compound & space group & system & method & ionization potential (IP) [eV] \\
\hline
Al₄RaAs₂O₁₂(100) slab & #87 & from the bulk band edges & ML-DFT-r2SCAN & 7.37 \\